a-In2O3-SnO2-HfO2-Al2O3 (36.1 mol% In2O3, 22.2 mol% HfO2 and 2.8 mol% Al2O3, balance SnO2) was studied in ML-r2SCAN (remark: a learned potential made the glass), where its total dielectric constant (electronic + ionic) equals 16.1.
amorphous Hf66Zr21Ta13 oxide was studied in ML-r2SCAN (remark: a learned potential made the glass), where its total dielectric constant (electronic + ionic) equals 20.3.
amorphous Te68P32 oxide was studied in ML-r2SCAN (remark: a learned potential made the glass), where its total dielectric constant (electronic + ionic) equals 18.0.
amorphous Al74Ta19Lu7 oxide was studied in ML-r2SCAN (remark: a learned potential made the glass), where its total dielectric constant (electronic + ionic) equals 10.9.
amorphous La82Ni18 oxide was studied in ML-r2SCAN (remark: a learned potential made the glass), where its total dielectric constant (electronic + ionic) equals 25.1.
Within ML-r2SCAN, a-Ti0.69Hf0.31O2 (remark: a learned potential made the glass) is found to have a total dielectric constant (electronic + ionic) of 26.5.
amorphous Cu44Si39Nb17 oxide was studied in ML-r2SCAN (remark: a learned potential made the glass), where its total dielectric constant (electronic + ionic) equals 9.0.
Within ML-r2SCAN, amorphous Ti43Hf31N26 oxynitride with 50% N (remark: a learned potential made the glass) is found to have a total dielectric constant (electronic + ionic) of 29.2.
a-Al2O3-SiO2-MgO (43 mol% SiO2 and 8.9 mol% MgO, balance Al2O3) was studied in ML-r2SCAN (remark: a learned potential made the glass), where its total dielectric constant (electronic + ionic) equals 7.13.
Within ML-r2SCAN, a-Se52As25Sb23 (remark: a learned potential made the glass) is found to have a total dielectric constant (electronic + ionic) of 19.8.
Within ML-r2SCAN, a-GeO0.8N0.8 (remark: a learned potential made the glass) is found to have a total dielectric constant (electronic + ionic) of 9.7.
Within ML-r2SCAN, a-BaO-TiO2-Ta2O5 (40.9 mol% TiO2 and 7.5 mol% Ta2O5, balance BaO) (remark: a learned potential made the glass) is found to have a total dielectric constant (electronic + ionic) of 15.5.
amorphous In50Zn47Ta3 oxide was studied in ML-r2SCAN (remark: a learned potential made the glass), where its total dielectric constant (electronic + ionic) equals 15.3.
amorphous Mg45Zn36In19 oxide was studied in ML-r2SCAN (remark: a learned potential made the glass), where its total dielectric constant (electronic + ionic) equals 12.0.
Within ML-r2SCAN, amorphous Ge20In21As49W10 (remark: a learned potential made the glass) is found to have a total dielectric constant (electronic + ionic) of 21.9.
a-La2O3-TiO2-PbO-ZrO2 (27 mol% TiO2, 15.6 mol% PbO and 15.6 mol% ZrO2, balance La2O3) was studied in ML-r2SCAN (remark: a learned potential made the glass), where its total dielectric constant (electronic + ionic) equals 25.0.